Output of a DFT surrogate for possibly hypothetical materials (not simulated directly).

Within ML-r2SCAN, the (105) Fe2Pd2Pt surface (space group I4/mmm, #139) is found to have an E_vac − E_F of 4.80 eV.
Within ML-HSE06, oxygen-site nitrogen in schafarzikite-type MgSb2O4 (remark: further charges may be stable) is found to have a transition level ε(0/-) measured from the VBM of 1.22 eV.
a film of Ni on Si(110), with Te segregation was studied in ML-r2SCAN with HSE06 band edges (remark: this method failed a lab check), where its Schottky barrier to the conduction band equals 0.34 eV.
Within ML-r2SCAN+rVV10 with HSE06 band edges, Fm-3m HoAs(100) on R-3 CaPdF6(11-20) (remark: this method failed a lab check; 4f levels left out) is found to have a Schottky barrier to the conduction band of 0.72 eV.
K2B12I12 (space group R-3, #148) was studied in ML-r2SCAN+rVV10, where its m_e* equals 0.88 m₀.
Within ML-r2SCAN, the (11-20) Zn3InAlO6 surface (space group R3m, #160) is found to have a γ_surf of 1.25 J/m^2.
RuRh2Au (space group P63/mmc) was studied in ML-r2SCAN, where its formation enthalpy equals 0.11 eV per atom.
triclinic HfZrO4(101) [baddeleyite (-101)] deposited on cubic GaSb(110) was studied in ML-r2SCAN+rVV10 with HSE06 band edges, where its valence band offset (HfZrO4 relative to GaSb) equals -3.57 eV.
Within ML-r2SCAN, Er9Bi7O24 (space group P-1) is found to have a static dielectric constant κ of 22.7.
Within ML-r2SCAN, the (01-12) TiP2Se6 surface (space group R3, #146) (from the bulk band edges) is found to have an IP of 6.07 eV.
Magnesium-site lithium in Mg3SeS2 (space group Immm, #71) was studied in ML-r2SCAN with HSE06 band edges (remark: further charges may be stable), where its transition level ε(0/-) measured from the VBM equals 0.28 eV.
Within ML-r2SCAN, KNaGe4As6 (space group Cc, #9) is found to have a r2SCAN high-frequency relative permittivity of 10.4.
Within ML-HSE06, SrAs2 (space group I4132, #214) is found to have an optical dielectric constant of 10.7.
Within ML-r2SCAN with hybrid band edges, amorphous Ga0.6La0.4O0.91N0.39 on InSb (remark: a learned potential made the glass; this method failed a lab check) is found to have an electron injection barrier of 2.12 eV.
Within ML-r2SCAN+rVV10, amorphous Al41Ta39Zr20 oxide (remark: a learned potential made the glass) is found to have a formation energy per atom of -3.22 eV per atom.
Within ML-r2SCAN, Ge2O (space group P-3m1, #164) is found to have an intraband plasma energy at the r2SCAN level of 2.04 eV.